Please note that all values here are machine-learned estimates of the indicated method's results, not actual calculations or measurements. Some random noise has been added.

With estimated HSE06, the pairing energy (neutral pair from neutral constituents, energy cost of separating the pair) for Br on Ge's site next to Te on Ge's site in diamond-cubic Ge (Fd-3m) is 1.7 eV.
For Ga on Ge's site next to Mg on Ge's site in zinc-blende SiGe (F-43m, an ordered alloy), estimated HSE06 gives the association energy (neutral pair from neutral constituents, energy cost of separating the pair) as 0.7 eV.
As for one hafnium atom in an interstitial position attached to the dopant-decorated vacancy Mg2V in diamond cubic Si (Fd-3m) (remark: all defects neutral), the interstitial trapping energy with estimated HSE06 comes out at 2.5 eV.
Within the estimated HSE06 approximation, the binding energy (positive if they attract) (between neutral defects) for the bromine-beryllium pair (Br(Ge)–Be(Ge)) in zinc-blende Si0.5Ge0.5 (F-43m, an ordered alloy) takes the value 2.0 eV.
Within estimated HSE06, the trapping energy (energy released when the neutral cluster binds one more neutral interstitial) for a single sodium interstitial trapped by the dopant-decorated vacancy Mg4V in diamond cubic Si (Fd-3m) comes to 1.7 eV.
For a system consisting of the Zr–B complex (Zr_i–B_i) in zinc blende SiGe (chemically ordered alloy), the estimated HSE06 binding energy (positive if they attract) (between neutral defects) is 1.9 eV.
For a substitutional C dopant adjacent to a substitutional W dopant (C_Ge–W_Ge) in diamond-cubic Ge, estimated HSE06 gives the association energy (positive if bound) for neutral pair from neutral constituents as 1.3 eV.
Checked the estimated HSE06 binding energy (positive if they attract) (between neutral defects) for the (La_Ge + Ba_Ge) complex in zinc-blende Si0.5Ge0.5 (ordered alloy) and got 1.4 eV.
Here the binding energy (positive if they attract) (between neutral defects) for substitutional Bi adjacent to substitutional Bi in diamond-cubic Ge is given by estimated HSE06 as 0.3 eV.
Estimated HSE06 E_bind for neutral defects (positive = bound) for the (Co_Si + Cr_Si) complex in diamond cubic elemental silicon (Fd-3m, #227): about 1.5 eV.
For reference, the estimated HSE06 Eb (neutral pair from neutral constituents, positive means attraction) for Cd_Ge–Mo_Ge in Ge is 0.15 eV.
This section concerns the Na-Y pair (Naᵢ–Y_Si) in zinc-blende SiGe (chemically ordered alloy), whose complex binding energy (energy released on pairing) for neutral defects in estimated HSE06 is 1.9 eV.
For a vacant site bordered by four Te in substitutional positions in elemental silicon after capturing a single sulfur interstitial, we find the estimated HSE06 trap binding energy (last interstitial only, all species neutral, positive if trapped) to be 0.46 eV.
Estimated binding energy (positive if they attract) (between neutral defects) for the (Mg_Si–Re_Si) defect complex in Si (elemental silicon) (estimated HSE06): about 1.19 eV.
For zirconium in an interstitial position adjacent to nitrogen in an interstitial position (Zr_i–N_i) in Si-I, the estimated HSE06 pairing energy (positive if bound) for neutral pair from neutral constituents is about 2.3 eV.
The estimated HSE06 prediction for the binding energy (positive if they attract) (between neutral defects) of the Pd–Br complex (Pd_Si–Br_Si) in diamond cubic Si is 2.46 eV.
System: O on Si's site next to Sr on Ge's site in zinc-blende SiGe (F-43m, an ordered alloy); functional: estimated HSE06; binding energy (positive if they attract) (between neutral defects): 3.6 eV.
The entry for the dopant-decorated vacancy C2As2V in diamond-cubic Ge (Fd-3m) records the estimated HSE06 total complex binding energy (summed formation energies of the neutral constituents minus that of the neutral cluster) as 3.64 eV.
